Values estimated by a neural network

When the interface of SrZrO3 with LaAlxSc1−xO3 (x = 0.75) on a (001) BaSnO3 substrate is calculated with an ML model of a dielectric-dependent hybrid + spin-orbit coupling (remark: this method failed a lab check), the conduction band offset of LaAl0.75Sc0.25O3 with respect to SrZrO3 is 0.37 eV. When FeLi2GeSe4 (I-4, tetragonal) is calculated with ML-DFT-r2SCAN (remark: without LO-TO splitting), the highest Γ-point phonon frequency is 331 1/cm.